| Compound | Space group | Theory | Interband contribution to ε2 at 1.25 eV |
|---|---|---|---|
| Ca2Mg2Zn6Ni9Pd5 | Cm | ML-r2SCAN meta-GGA | 30 |